Rough figures, taken from calculations and perturbed at random

| crystal | symmetry | case | method | result |
|---|---|---|---|---|
| m-HfO2 | - | substitutional Y on the Hf sublattice beside C on the O site | approximate HSE06 | binding energy (positive if they attract) (C_O(-2) + Y_Hf(-1) → C_O–Y_Hf(-3)) -1.04 eV |
| alpha-Al2O3 | R-3c | Ge on Al's site next to Mg on Al's site | approximate HSE06 | pair binding energy at total charge -2 -0.52 eV |
| 4H-SiC | P63mc | Si on C's site next to interstitial C | approximate HSE06 | pair binding energy (Si_C(0) + C_i(0) → Si_C–C_i(0)) 1.48 eV |